{"compound": "Hf2Ni/Ge (001) interface", "method": "ML-r²SCAN with HSE06 band edges", "remark": "this method failed a lab check", "barrier height Φ_Bn [eV]": 0.5}
{"compound": "Y16Mo15O46(SO2)", "space_group": "P1", "method": "ML-r²SCAN+U", "bulk modulus B_0 [GPa]": 172}
{"compound": "SrSi on CdS(0001)", "method": "ML-r2SCAN meta-GGA", "interfacial energy γ [J m-2]": -2.0}
{"compound": "Au2CuGa", "space_group": "P4/mmm", "method": "ML-r2SCAN meta-GGA", "predicted VBM–CBM gap [eV]": 0.0}